{"compound": "Cc Cu2GeSe3(010) on F-43m BN(110)", "method": "ML-r2SCAN+rVV10 with HSE06 band edges", "valence band offset of the film with respect to the substrate [eV]": 2.43}
{"compound": "Pnma La2TiO5(100) on P4/nmm Bi2OS2(001)", "method": "ML-r2SCAN+rVV10 with HSE06 band edges", "valence band offset of the film with respect to the substrate [eV]": -1.80}
{"compound": "Pnma GeSe(001) on F-43m GaN(100)", "method": "ML-r2SCAN+rVV10 with HSE06 band edges", "valence band offset of the film with respect to the substrate [eV]": 1.70}
{"compound": "Fm-3m Cs2PtCl6(110) on I4_1/amd CaCrO4(101)", "method": "ML-r2SCAN+rVV10 with HSE06 band edges", "valence band offset of the film with respect to the substrate [eV]": -0.40}
{"compound": "R-3 CaSnF6(01-12) on Ima2 Ca2Al2O5(010)", "method": "ML-r2SCAN+rVV10 with HSE06 band edges", "valence band offset of the film with respect to the substrate [eV]": -4.32}
{"compound": "I4_1/amd HfSiO4(100) on R-3c GaF3(01-12)", "method": "ML-r2SCAN+rVV10 with HSE06 band edges", "valence band offset of the film with respect to the substrate [eV]": 2.35}
{"compound": "Pnma Sb2S3(100) on I-42d CuGaSe2(110)", "method": "ML-r2SCAN+rVV10 with HSE06 band edges", "valence band offset of the film with respect to the substrate [eV]": -0.99}
{"compound": "Fd-3m Lu2Ti2O7(100) on Cmcm Ta3N5(001)", "method": "ML-r2SCAN+rVV10 with HSE06 band edges", "valence band offset of the film with respect to the substrate [eV]": -1.91}